Rough figures, taken from calculations and perturbed at random

With approximate HSE06, we obtain for a nearest-neighbor pair of Cd on the Ga site and a Cd atom occupying a Ga site in zinc-blende GaP (F-43m) a binding energy (positive if they attract) (between neutral defects) of -0.38 eV. With approximate HSE06, we obtain for Y at a Hf site beside Sn substituting for Hf in m-HfO2 a transition level above valence band (-1/-3) of 4.84 eV. Calculations on a Ca_Ga substitution paired with silicon in place of one gallium atom in β-Ga2O3 (C2/m) with approximate HSE06 yield a binding energy of the pair in charge state 0 of 0.43 eV. Calculations on a nearest-neighbor pair of a H atom at an interstitial site and Au on the Si site in diamond cubic Si (Fd-3m) with approximate HSE06 (remark: at or just beyond a band edge in HSE06) yield a thermodynamic charge transition level (+2/+1) from the valence band of 0.25 eV. With approximate HSE06, we obtain for the nearest-neighbour configuration of Al occupying one Zr site and N substituting for O in HfZrO4 (Pc) (an ordered alloy) (remark: the host may rearrange around Al_Zr–N_O(+4)) a transition level for +4/+3 relative to the VBM of 1.31 eV. With approximate HSE06, we obtain for Li substituting for Ga and a single As atom replacing N on neighbouring sites in wurtzite GaN (remark: As_N–Li_Ga can rearrange into a lower defect) a binding energy (positive if they attract) (As_N(0) + Li_Ga(-2) → As_N–Li_Ga(-2)) of 0.05 eV. With approximate HSE06, we obtain for the nearest-neighbour pair of the Mg_Zn substitutional defect and substitutional Na on the Zn site in zincite (ZnO) (remark: a level of Na_Zn may be missing) an equilibrium binding energy at mid-gap of -0.16 eV. With approximate r2SCAN, we obtain for Bi_Si with a neighbouring V_Si [-1] in SiC (F-43m) (3C, unpaired electrons: 2) (remark: The final single points moved r2SCAN's barrier by +0.19 eV, so it depends on the k-points, or on which electronic state a run finds; At the lowest form or the saddle a carrier is only weakly bound, and spreads over much of the supercell; In HSE06 the form with 0 unpaired electrons is 0.09 eV lower, and its own barrier is 4.93 eV) a long-range migration barrier (in all three dimensions) of 4.64 eV. With approximate HSE06, we obtain for one N atom in an interstitial position immediately neighbouring Ga substituting for Al in wurtzite AlN a binding energy (positive if they attract) (Ga_Al(0) + N_i(+3) → Ga_Al–N_i(+3)) of 0.57 eV. Calculations on a V_B vacancy in h-BN (P63/mmc) with approximate HSE06 (remark: v_B(-3) may not be converged; v_B can rearrange into a lower defect) yield a -2/-3 charge-state transition energy above the VBM of 4.53 eV.